At the ML-r2SCAN+U level, Be2EuAs2 in P-3m1, #164 shows a Weiss temperature of -2 K.
At the ML-r2SCAN level, TiPd2Au in P4/mmm shows an unscreened Drude plasma frequency ħω_p of 4.0 eV.
At the ML-r2SCAN level, TlBGeS4 in I-4, #82 (at 300 K) shows a percentage of κ_lat carried by phonon coherences of 11.
At the ML-r2SCAN level, W6OsAg in Pm-3 shows a density of states at the Fermi level of 0.6 per eV per atom.
According to ML-r2SCAN, MgAs4 in P41212, #92 has a maximum thickness-shear electromechanical coupling coefficient k² of 0 %.
At the ML-r2SCAN level, La3HgInTe7 in P63 shows an average phonon frequency of 92 cm-1.
According to ML-r2SCAN, GaLiK2O3 in Cmme, #67 has an energy separation between the two lowest conduction bands of 1.8 eV.
According to ML-r2SCAN shifted to the HSE06 gap + spin-orbit coupling, Bi2BaOF10 in P-1, #2 has a refractive index at a wavelength of 589 nm of 1.7.